Compound, Space group, Functional, DOS(EF) [per eV per atom]
Y₃CoIn₂Fe₃, "P6̄2m, no. 189", ML-r²SCAN, 0.706
Ca₄Ni₃Zn, "Immm, no. 71", ML-r²SCAN, 0.560
Nb₆Mo₅Zn, "Immm, no. 71", ML-r²SCAN, 0.595
SrPd₂InGe, "P4/nmm, no. 129", ML-r²SCAN, 0.549
Pd₅AuZn₆, "Cmmm, no. 65", ML-r²SCAN, 0.226
La3Zn2Al3, Cmcm, ML-r²SCAN, 0.344
Nb₆AlTe, "Pm3̄, no. 200", ML-r²SCAN, 1.07
Pd8GaGe2, C2/m, ML-r²SCAN, 0.379
Zr₆NbSe, "Fmmm, no. 69", ML-r²SCAN, 0.87
Mg4PdSn12, Im-3m, ML-r²SCAN, 0.400
LaIn₂, "I4₁/amd, no. 141", ML-r²SCAN, 0.629
NbZr₂Mo₂, "R3̄m, no. 166", ML-r²SCAN, 0.95
SrTa3InCu, Pnna, ML-r²SCAN, 0.700
Y₂Mg₆Si, "C2/m, no. 12", ML-r²SCAN, 0.494
SmGe₂SiC, "Cmcm, no. 63", ML-r²SCAN, 0.240
FeCoAs2, Cm, ML-r²SCAN, 0.295
Ir₅FeAl₆, "P3m1, no. 156", ML-r²SCAN, 0.185
Ti₂ZnGa₃, "Cmmm, no. 65", ML-r²SCAN, 0.415
Sc₇In₄Si₁₃, "P4/m, no. 83", ML-r²SCAN, 0.346
LaPt₃Zn, "P4/nmm, no. 129", ML-r²SCAN, 0.341
Y₅P₂In, "I4/mcm, no. 140", ML-r²SCAN, 0.601
Mg₄Zr₆Sc₆V₉Au₄, "R3̄m, no. 166", ML-r²SCAN, 0.711
AgRhZn₆, "P6̄m2, no. 187", ML-r²SCAN, 0.332
Pd₈Au₂Sn, "C2/m, no. 12", ML-r²SCAN, 0.598
HfNi₂Pt₁₂Rh, "P4mm, no. 99", ML-r²SCAN, 1.02
ScSn₂, "I4₁/amd, no. 141", ML-r²SCAN, 0.457
ScSiSb₂, "Pm, no. 6", ML-r²SCAN, 0.239
SrSnRhGe₂, "I4̄m2, no. 119", ML-r²SCAN, 0.376
V₆NiPdSe₁₂, "Amm2, no. 38", ML-r²SCAN, 0.450
Nb₃Mn, "P4/mnc, no. 128", ML-r²SCAN, 0.91
Ca2Cu2Al3, C2/m, ML-r²SCAN, 0.377
BaPd2GeAs, P4/nmm, ML-r²SCAN, 0.554